Surrogate-model predictions

When the tungsten–vacancy pair moving on the carbon sublattice in cubic silicon carbide (SiC) (F-43m) (3C, q=+2) is calculated with estimated r²SCAN, the migration barrier is 5.85 eV. When migration of the cobalt interstitial in gallium(III) phosphide (GaP) (q=+1) is calculated with ML-estimated r²SCAN, the migration barrier is 0.64 eV.